Estimates for ideal, clean interfaces

cubic Sc$_3$InN(110) on a hexagonal Cd(0001) substrate by ML-predicted r2SCAN+rVV10 → interface separation energy 1.65 J m-2
M'-GdTaO$_4$(11$\bar{1}$) on an orthorhombic Sr$_2$PdO$_3$(101) substrate by ML-predicted r2SCAN+rVV10 → interface separation energy 0.86 J m-2
tetragonal MnIr(110) on a Td-WTe$_2$(001) substrate by ML-predicted r2SCAN+rVV10 → interface separation energy 1.36 J m-2
hexagonal MoC(11$\bar{2}$0) on an α-Ta(100) substrate by ML-predicted r2SCAN+rVV10 → interface separation energy 4.89 J m-2
P2/c InTaO4(110) on I41/amd HfSiO4(101) by ML-predicted r2SCAN+rVV10 → interface separation energy 1.37 J m-2
tetragonal NbTe$_4$(100) on a tetragonal Ti$_4$O$_5$(001) substrate by ML-predicted r2SCAN+rVV10 → interface separation energy 1.13 J m-2
Au(001) coating on Sb$_2$O$_3$(100) by ML-predicted r2SCAN+rVV10 (remark: this method failed a lab check: a work of adhesion's change between two substrates) → work of interfacial separation per unit area 0.62 J m-2
tetragonal W$_5$Si$_3$(110) on a monoclinic MgV$_2$O$_6$(10$\bar{1}$) substrate by ML-predicted r2SCAN+rVV10 (remark: this method failed a lab check: work of separation) → interface separation energy 2.38 J m-2
Fddd TiGe2(111) on Pnma YCuS2(100) by ML-predicted r2SCAN+rVV10 (remark: this method failed a lab check: work of separation) → interface separation energy 0.57 J m-2
bcc Na(110) on a cubic PbS(100) substrate by ML-predicted r2SCAN+rVV10 (remark: this method failed a lab check: work of separation) → interface separation energy 0.58 J m-2
cubic MgPd(100) on a rhombohedral GeTe(11$\bar{2}$0) substrate by ML-predicted r2SCAN+rVV10 (remark: this method failed a lab check: work of separation) → interface separation energy 1.96 J m-2
cubic LaSn$_3$(100) on a monoclinic Y$_2$GeO$_5$(10$\bar{1}$) substrate by ML-predicted r2SCAN+rVV10 (remark: this method failed a lab check: work of separation) → interface separation energy 1.46 J m-2
tetragonal Hf$_5$Te$_4$(100) on a hexagonal AlN(11$\bar{2}$0) substrate by ML-predicted r2SCAN+rVV10 (remark: this method failed a lab check: work of separation) → interface separation energy 0.81 J m-2
tetragonal Y$_2$BiO$_2$(103) on a tetragonal Sr$_4$As$_2$O(101) substrate by ML-predicted r2SCAN+rVV10 (remark: this method failed a lab check: work of separation) → interface separation energy 0.77 J m-2
P63/mmc Ta2AlC(0001) on F-43m CdSe(110) by ML-predicted r2SCAN+rVV10 (remark: this method failed a lab check: work of separation) → interface separation energy 2.28 J m-2
hexagonal Ho(10$\bar{1}$0) on a trigonal SrMg$_2$N$_2$(10$\bar{1}$1) substrate by ML-predicted r2SCAN+rVV10 (remark: this method failed a lab check: work of separation) → interface separation energy 1.56 J m-2
Ag(001) coating on Ni$_2$B(101) by ML-predicted r2SCAN+rVV10 (remark: this method has passed no lab check, and failed one on pairs that react) → work of interfacial separation per unit area 2.69 J m-2
cubic LaS(100) on a Mn5Si3-type Y$_5$Si$_3$(10$\bar{1}$0) substrate by ML-predicted r2SCAN+rVV10 → interface separation energy 1.46 J m-2
bcc Na(110) on a NaCl-type NaH(100) substrate by ML-predicted r2SCAN+rVV10 (remark: this method failed a lab check: work of separation) → interface separation energy 0.24 J m-2
R-3 Mo3Te4(01-12) on Pnma Sr3SiO(100) by ML-predicted r2SCAN+rVV10 (remark: this method failed a lab check: work of separation) → interface separation energy 1.23 J m-2
P63/mmc Nb2AlC(0001) on R-3m TlBiS2(0001) by ML-predicted r2SCAN+rVV10 (remark: this method failed a lab check: work of separation) → interface separation energy 1.07 J m-2
Pnma Ni2Si(100) on I4/mcm Mo5Si3(110) by ML-predicted r2SCAN+rVV10 → interface separation energy 4.49 J m-2
orthorhombic Si$_2$N$_2$O(110) on a triclinic Ca$_2$V$_2$O$_7$(100) substrate by ML-predicted r2SCAN+rVV10 → interface separation energy 1.96 J m-2
tetragonal BaSe$_3$(100) on a cubic AlSb(111)B substrate by ML-predicted r2SCAN+rVV10 → interface separation energy 1.3 J m-2
cubic Ti$_2$C(111) on a cubic Ir(111) substrate by ML-predicted r2SCAN+rVV10 → interface separation energy 6.27 J m-2
AgMg(110) coating on Nb-terminated Nb$_2$AlC(0001) by ML-predicted r2SCAN+rVV10 (remark: this method has passed no lab check, and failed one on pairs that react) → work of interfacial separation per unit area 3.29 J m-2
Pd(001) coating on W$_5$Si$_3$(101) by ML-predicted r2SCAN+rVV10 (remark: this method has passed no lab check, and failed one on pairs that react) → work of interfacial separation per unit area 4.48 J m-2
hexagonal MnBi(10$\bar{1}$0) on a β-Ta$_2$N(11$\bar{2}$$\bar{1}$) substrate by ML-predicted r2SCAN+rVV10 → interface separation energy 2.05 J m-2
Fm-3m Co(111) on Cmcm InI(001) by ML-predicted r2SCAN+rVV10 (remark: this method failed a lab check: work of separation) → interface separation energy 1.15 J m-2
cubic Ar(110) on a 1:2 ordered perovskite Ba$_3$MgNb$_2$O$_9$(11$\bar{2}$0) substrate by ML-predicted r2SCAN+rVV10 → interface separation energy 0.21 J m-2
rhombohedral Y$_2$C(10$\bar{1}$4) on a rhombohedral ScBO$_3$(10$\bar{1}$4) substrate by ML-predicted r2SCAN+rVV10 (remark: this method failed a lab check: work of separation) → interface separation energy 1.41 J m-2
P63/mmc Ti3SiC2(0001) on Fm-3m MgO(100) by ML-predicted r2SCAN+rVV10 (remark: this method failed a lab check: work of separation) → interface separation energy 0.89 J m-2